Output of a DFT surrogate for materials that may not exist (not simulated directly):

formula; symmetry; method; α_V/3 at 300 K [×10⁻⁶ K⁻¹]
Lu6Hf6CN11; Pm, #6; ML-DFT (r2SCAN); 6.7